Within ML-r2SCAN meta-GGA, orthorhombic V5Ru6As [No. 71] is found to have a bulk modulus B0 of 258 GPa.
Ag3SiSe2S2 [C2] was studied in ML-r2SCAN meta-GGA, where its bulk modulus B0 equals 56 GPa.
Within ML-r2SCAN meta-GGA, orthorhombic Ti3Sc5Ge2 [No. 26] is found to have a bulk modulus B0 of 84 GPa.
Within ML-r2SCAN meta-GGA, tetragonal AlGaCo2NiPd [No. 139] is found to have a bulk modulus B0 of 178 GPa.
Within ML-r²SCAN+rVV10, monoclinic Cu2Bi2Se5 [No. 12] is found to have a bulk modulus B0 of 38.9 GPa.
trigonal Ga2AlAs3 [No. 156] was studied in ML-r2SCAN meta-GGA, where its bulk modulus B0 equals 74 GPa.
Within ML-r2SCAN meta-GGA, orthorhombic MnRh4Zn3 [No. 47] is found to have a bulk modulus B0 of 192 GPa.
Pt5AuSn2 [Pmmn] was studied in ML-r2SCAN meta-GGA, where its bulk modulus B0 equals 191 GPa.
La2Cu2Al [Immm] was studied in ML-r2SCAN meta-GGA, where its bulk modulus B0 equals 62 GPa.
rhombohedral CsPd2O3 [No. 166] was studied in ML-r2SCAN meta-GGA, where its bulk modulus B0 equals 62 GPa.
rhombohedral Sr3InCrO6 [No. 167] was studied in ML-r²SCAN+U, where its bulk modulus B0 equals 122 GPa.
orthorhombic ScIrSe3 [No. 62] was studied in ML-r²SCAN+rVV10, where its bulk modulus B0 equals 80 GPa.
orthorhombic Ca5Mn5Ge3O18 [No. 38] was studied in ML-r²SCAN+U+rVV10, where its bulk modulus B0 equals 132 GPa.
monoclinic C6H6N2O2S [No. 14] was studied in ML-r²SCAN+rVV10, where its bulk modulus B0 equals 14.2 GPa.
Within ML-r2SCAN meta-GGA, Y2N [P-3m1] is found to have a bulk modulus B0 of 79 GPa.
Within ML-r2SCAN meta-GGA, YSi2 [I41/amd] is found to have a bulk modulus B0 of 89 GPa.